Machine-learning estimates, not calculations

Crystal; Theory; Ideal work of separation [J m-2]
P42/mnm ZnF2(110) on Cc Cu2GeSe3(010); ML-r²SCAN+rVV10; 0.31
fluorite CaF₂(110) with a columbite CaNb₂O₆(010) overlayer; ML-r²SCAN+rVV10; 1.04